ML-DFT-r2SCAN predicts that the (010) surface plane of silver mercury hafnium sulfide (Ag2HgHfS4) (Pmn21, No. 31) (from the bulk band edges) has an E_vac − E_VBM of 6.0 eV.
ML-DFT-r2SCAN predicts that Al2MgSbAsSe4 (R-3m, No. 166) has an incompressibility of 25 GPa.
ML-DFT-r2SCAN gives a neutral vacancy on the Pt sublattice (VPt) in platinum iridium telluride (Pt2IrTe6) (C2/m, No. 12) (μ_Pt at the Pt-rich limit) a formation energy of 2.5 eV.
ML-r²SCAN+U+rVV10 predicts that MoTl2Br4Cl2 (C2/m, No. 12) has an electron effective mass m* of 1.8 m_0.